Values estimated by a neural network for materials that may not exist.

Task: estimate the ML-r2SCAN meta-GGA result for Mg8Rh2Ni [C2/m].
Answer: modulus of elasticity in shear 29 GPa

Q: What does ML-r2SCAN meta-GGA give for CrPd9Al2 [P4/mmm]?
A: The modulus of elasticity in shear is 56 GPa.

Q: What does ML-r2SCAN meta-GGA give for Ca2CoSn9 [P4/mmm, no. 123]?
A: The modulus of elasticity in shear is 25 GPa.

Q: What does ML-r2SCAN meta-GGA give for Ca2Ni3P4 [P-4m2, no. 115]?
A: The modulus of elasticity in shear is 61 GPa.

Q: What does ML-r2SCAN meta-GGA give for Na6Ca3U2O12 [C2, no. 5]?
A: The modulus of elasticity in shear is 40 GPa.

Task: estimate the ML-r2SCAN meta-GGA result for Cu2HfSn [Fm-3m, no. 225].
Answer: modulus of elasticity in shear 31 GPa

Q: What does ML-r2SCAN meta-GGA give for Ta2TiMo21 [P4/mmm, no. 123]?
A: The modulus of elasticity in shear is 121 GPa.

Task: estimate the ML-r2SCAN meta-GGA result for Hf2AgS4 [P21/c, no. 14].
Answer: modulus of elasticity in shear 28 GPa

Q: What does ML-r2SCAN meta-GGA give for Pr5GdO8 [P3m1, no. 156]?
A: The modulus of elasticity in shear is 38 GPa.

Q: What does ML-r2SCAN meta-GGA give for Y7Ag2S2 [Imm2, no. 44]?
A: The modulus of elasticity in shear is 32 GPa.

Q: What does ML-r2SCAN+rVV10 give for Sr2Zn2Sb [Immm, no. 71]?
A: The modulus of elasticity in shear is 24 GPa.

Q: What does ML-r2SCAN meta-GGA give for Ba2Mo2N5 [C2/m, no. 12]?
A: The modulus of elasticity in shear is 44 GPa.

Task: estimate the ML-r2SCAN meta-GGA result for CoZnSe2 [R-3m, no. 166].
Answer: modulus of elasticity in shear 36 GPa

Q: What does ML-r2SCAN+rVV10 give for Y3AgSiS7 [P63, no. 173]?
A: The modulus of elasticity in shear is 36 GPa.

Q: What does ML-r2SCAN meta-GGA give for K6Ho2Sb3PS16 [Fdd2, no. 43]?
A: The modulus of elasticity in shear is 11 GPa.

Q: What does ML-r2SCAN meta-GGA give for CaBe(CO3)2 [P2/c, no. 13]?
A: The modulus of elasticity in shear is 39 GPa.

Q: What does ML-r2SCAN meta-GGA give for Mn2W2GaGe [P3m1]?
A: The modulus of elasticity in shear is 92 GPa.

Task: estimate the ML-r2SCAN meta-GGA result for B3GaTe6 [Cmc21, no. 36].
Answer: modulus of elasticity in shear 25 GPa

Q: What does ML-r2SCAN+rVV10 give for BaYPdSe3 [P21/m]?
A: The modulus of elasticity in shear is 21 GPa.

Q: What does ML-r2SCAN meta-GGA give for LiCaPO4 [Pnma, no. 62]?
A: The modulus of elasticity in shear is 43 GPa.

Task: estimate the ML-r2SCAN meta-GGA result for Mn7Fe2Cu5Ru2 [Cm, no. 8].
Answer: modulus of elasticity in shear 61 GPa

Q: What does ML-r2SCAN meta-GGA give for Y3Au2Al7 [R-3m, no. 166]?
A: The modulus of elasticity in shear is 66 GPa.

Q: What does ML-r2SCAN meta-GGA give for Rb7Ti22BP28N2 [P42/n, no. 86]?
A: The modulus of elasticity in shear is 31 GPa.

Task: estimate the ML-r2SCAN meta-GGA result for Ba14SrPd [Amm2, no. 38].
Answer: modulus of elasticity in shear 5 GPa